Estimated by a model fitted to DFT

GaN, (Ca(Ga) + Mnᵢ) complex; estimated DFT-HSE06 (remark: shallow levels aren't counted); (2+/+) level relative to the valence band maximum 1.23 eV
monoclinic HfO₂ (P2₁/c, no. 14), (N(O) + v(O)) complex; ML-predicted DFT-HSE06 (remark: shallow levels aren't counted); (−/2−) level relative to the valence band maximum 5.57 eV
4H-SiC, (v(Si) + Liᵢ) complex; ML-DFT-HSE06 (remark: shallow levels aren't counted); (2−/3−) level relative to the valence band maximum 2.44 eV
bixbyite In2O3 (Ia-3), Si on O's site next to Zr on In's site; estimated DFT-HSE06 (remark: shallow levels aren't counted); (5+/3+) level relative to the valence band maximum 1.56 eV
AlN, (Fe(Al) + Nᵢ) complex; ML-DFT-HSE06 (remark: shallow levels aren't counted); (2+/+) level relative to the valence band maximum 0.51 eV
Ge, (Al(Ge) + In(Ge)) complex; ML-estimated DFT-HSE06 (remark: shallow levels aren't counted); (0/−) level relative to the valence band maximum 0.15 eV
m-ZrO₂, (Fᵢ + Kᵢ) complex; surrogate DFT-HSE06 (remark: shallow levels aren't counted); (+/0) level relative to the valence band maximum 1.07 eV
ZnO, pair made of a missing Zn atom and vanadium in an interstitial position; estimated DFT-HSE06 (remark: shallow levels aren't counted); (2+/+) level relative to the valence band maximum 0.2 eV